Approximate values from a learned model for materials that may not exist (not first-principles results):

ML-r²SCAN gives La6Hf2AlAu3 (space group P3m1) an elastic tensor component C33 of 82 GPa.
ML-r2SCAN+U predicts that orthorhombic Ag₂HfSiO₅ (space group Cmcm) has an elastic tensor component C13 of 96 GPa.
ML-r²SCAN predicts that tetragonal Mg₂IrInN (space group P4/mmm) has an E_form (SOC) of -0.4 eV per atom.
ML-r²SCAN predicts that Mg2Au3Zn5 (space group Ibam) has a hyperbolic bandwidth of 0.00 eV.
ML-r²SCAN predicts that monoclinic Sr₂MoO₄(SO₃) (space group P2₁) has a specific heat at constant volume at 298 K of 0.49 J/(g K).
ML-r²SCAN gives LaAc3S6 (space group P21/m) (at 300 K) a frequency at 50% cumulative lattice thermal conductivity of 35 1/cm.
ML-r2SCAN+rVV10 predicts that cubic SiC₂N₄(100) covered by cubic TbHg(100) has an interfacial dipole shift of -2.1 eV.
ML-r²SCAN gives Ga28SiIr7Pd16Pt (space group R3m) a Poisson's coefficient ν of 0.36.